Neural-network predictions for real and hypothetical materials (not simulated directly).

monolayer ZrSe3 on 1T-TaSe2
functional: ML-r²SCAN+rVV10
work of separation without relaxation: 0.3 J/m²

monolayer GeSe on TiC(100)
functional: ML-r²SCAN+rVV10
work of separation without relaxation: 0.9 J/m²

Ag(111)/ML BiOI junction
functional: ML-r²SCAN+rVV10
work of separation without relaxation: 0.5 J/m²

monolayer SnO on Pt3Sn(111)
functional: ML-r²SCAN+rVV10
work of separation without relaxation: 1.9 J/m²

monolayer PtTe2 on Os(10-10)
functional: ML-r²SCAN+rVV10
work of separation without relaxation: 2.3 J/m²

Sb(0001)/ML HfS2 junction
functional: ML-r²SCAN+rVV10
work of separation without relaxation: 0.3 J/m²

Os(0001)/ML α-In2Se3 (tetrahedral In down) junction
functional: ML-r²SCAN+rVV10
work of separation without relaxation: 2.6 J/m²

monolayer ZrS2 on TiC(100)
functional: ML-r²SCAN+rVV10
work of separation without relaxation: 0.6 J/m²

monolayer PtTe2 on Cd(10-10)
functional: ML-r²SCAN+rVV10
work of separation without relaxation: 0.5 J/m²

Fe(110)/ML h-BN junction
functional: ML-r²SCAN+rVV10
work of separation without relaxation: 1.2 J/m²

monolayer GaS on IrTe2
functional: ML-r²SCAN+rVV10
work of separation without relaxation: 0.2 J/m²

NiTe2/ML HfSe2 junction
functional: ML-r²SCAN+rVV10
work of separation without relaxation: 0.3 J/m²

monolayer MoSi2N4 on NiSi2(111)
functional: ML-r²SCAN+rVV10
work of separation without relaxation: 0.3 J/m²

TaSe2/ML WSi2N4 junction
functional: ML-r²SCAN+rVV10
work of separation without relaxation: 0.3 J/m²

IrTe2/ML ZrSe2 junction
functional: ML-r²SCAN+rVV10
work of separation without relaxation: 0.3 J/m²

Os(0001)/ML ZrSe2 junction
functional: ML-r²SCAN+rVV10
work of separation without relaxation: 1.5 J/m²